Rough figures, taken from calculations and perturbed at random.

The approximate DFT-HSE06 number for the binding energy (positive if they attract) (Fermi level at the valence band's top) of Si on Al's site next to Zn on Al's site in wurtzite AlN (P63mc) is 0.19 eV.
Method: approximate r2SCAN+rVV10 with HSE06 band edges; property: electron barrier from the lower sheet into the upper; structure: a SnSe/GaSe van der Waals heterostructure; value: about 0.2 eV.
For the junction between the Al<sub>0.25</sub>Ga<sub>0.75</sub>N layer and the underlying (0001)-oriented GaN, the conduction band offset (Al0.25Ga0.75N less GaN) expected from approximate DFT-r2SCAN is 0.36 eV.
If you need the transition level below conduction band (0/-1) for a defect pair of the Li interstitial and Cu replacing Ga (Li<sub>i</sub>–Cu<sub>Ga</sub>) in cubic gallium monoarsenide, approximate DFT-HSE06 gives about 1.37 eV.
Entry for C2/m BaBiO<sub>3</sub> (111) deposited on Fm-3m MgO (100): approximate r2SCAN+rVV10 work of separation = about 1.0 J/m².
For a missing O atom (v<sub>O</sub>) in corundum (aluminum(III) oxide), approximate PBE0 gives the transition level above valence band (0/-2) as about 8.20 eV.
